At the ML-r²SCAN level, a Ga5EuEr(102) slab [P4/mmm] shows a work function Φ of 3.73 eV. According to an ML model of a learned potential, amorphous Al40Mg29Si21Ti10 oxynitride with 28% N has a density (d) of 2.95 g/cm3. At the ML-r²SCAN level, a Pt2Co(114) slab [I41/amd] shows a work function Φ of 5.23 eV. At the ML-r²SCAN+rVV10 level, amorphous Te19.5Ca12.1Ga5.4Zn1.9O61.1 (remark: a learned potential made the glass) shows a formation energy relative to the pure elements of -1.86 eV/atom. At the ML-r²SCAN level, amorphous Si19.3Ge7.9B7.3O65.5 (remark: a learned potential made the glass) shows a static relative permittivity ε_r of 4.09. At the ML-r²SCAN and r²SCAN+rVV10 level, CdRb4Cl6 [R-3c] shows a low-frequency dielectric constant of 5.72. According to ML-r²SCAN, a ZnZrSi(212) slab [Pnma] has a work function Φ of 4.20 eV. At the ML-r²SCAN level, Ti3Al2MgO10 [P-1] (remark: without LO-TO splitting) shows a highest phonon wavenumber at q = 0 (without LO–TO splitting) of 822 cm^-1. At the ML-RPBE level, a Sn6Rh6Lu5(110) slab [Im-3m] shows a RPBE-calculated hydrogen adsorption energy ΔE_H* of -0.65 eV. At the ML-HSE06 with spin–orbit coupling level, a Si0.34375Ge0.65625/Si0.5Ge0.40625Sn0.09375 heterostructure, strained to GaAs (110) (remark: this method failed a lab check) shows a conduction band step from the first layer to the second layer of -0.08 eV. According to ML-r²SCAN+rVV10 with HSE06 band edges, an O_Br center in SOBr4 [I4] (remark: further charges may be stable) has an E(0/-1) - E_VBM of 1.09 eV. According to ML-r²SCAN, amorphous Al32.1P5.7O62.3 (remark: a learned potential made the glass) has a static relative permittivity ε_r of 7.37. At the ML-r²SCAN+rVV10 level, the Ca2N/α-In2Se3 monolayer (octahedral In down) contact shows a rigid work of separation of 2.81 J/m2. At the ML-HSE06 with spin–orbit coupling level, an InAs0.5625P0.4375/GaAs heterostructure, strained to AlP0.375Sb0.625 (110) (remark: this method failed a lab check) shows a valence band step from the second layer to the first layer of -0.20 eV. According to ML-r²SCAN+U on a learned potential's paths, O migration by the interstitial mechanism in Lu2Mn2O7 [Fd-3m] (path: the easiest) has an E_m of 1.08 eV. According to ML-r²SCAN, a Ta4GeB(001) slab [P4/nbm] has a work function Φ of 4.76 eV. According to ML-r²SCAN+rVV10 with HSE06 band edges, the NiAl(110)/arsenene monolayer contact (remark: this method failed a lab check) has an n-type Schottky barrier height of 0.66 eV. According to ML-r²SCAN+rVV10, Ir2PtNa2S6 [C2/m] has a G of 31.4 GPa. According to ML-r²SCAN+rVV10, W(110) (Im-3m)/Ga2O3(10-11) (R-3c) (remark: this method failed a lab check) has a work of separation (WoS) of 2.73 J/m2. At the ML-HSE06 with spin–orbit coupling level, InAs0.1875P0.8125/In0.1875Al0.6875Ga0.125As on AlAs(001) (remark: this method failed a lab check) shows a conduction band step from the first layer to the second layer of 0.55 eV. According to ML-r²SCAN, Ga4Al2O9 [P-3c1] has a Tr(κ_L)/3 of the isotopically pure material at 300 K (BTE, r2SCAN functional) of 12.3 W/m-K. At the ML model of a learned potential level, amorphous gallium-germanium-arsenic-selenium (13 at.% Ga, 23 at.% Ge, 31 at.% As and 33 at.% Se) shows a density (d) of 4.72 g/cm3. According to ML-r²SCAN, MoNb3PbRbO12 [Cm] has a m_e* of 2.26 m_0. According to ML-r²SCAN+rVV10 with HSE06 band edges, the In(101)/MgCO3(10−14) interface has an n-type Schottky barrier height of 2.35 eV. At the ML-HSE06 on a learned potential's paths level, Si vacancy diffusion in ThHf2Yb6Ca3SiO20 [C2] (ion charge: 2, path: the easiest) shows an E_m of 2.84 eV. According to ML-r²SCAN, a V_Cu^{×} center in Cu3ScRa2O6 [P4/mmm] (Cu-rich) has an energy of formation of 1.33 eV. At the ML-r²SCAN level, a Cu6NaSe4(01-18) slab [R-3m] shows a surface energy σ of 0.23 J/m2. According to ML-r²SCAN with HSE06 band edges, Cl on Se's site in ScSe2 [C2/m] (remark: further charges may be stable) has an E(+1/0) - E_VBM of 0.88 eV. According to ML-r²SCAN, amorphous iron-cobalt-boron-nitrogen (40 at.% Fe, 21 at.% Co, 26 at.% B and 13 at.% N) (remark: a learned potential made the glass; the modulus is about 15% above a fully relaxed glass's) has an elastic modulus of 193 GPa. At the ML-r²SCAN level, the Zr3Sr/Al2O3 interface, with 7 O/nm² at the interface (remark: a learned potential made the glass; this method failed a lab check) shows a gate electrode EWF of 3.12 eV. At the ML-r²SCAN level, AgPH3Cl [I213] shows an estimated bandgap of 3.44 eV. According to ML-r²SCAN with HSE06 band edges, Ni2In in contact with SiGe(110) (remark: this method failed a lab check) has an n-type Schottky barrier height of 0.70 eV.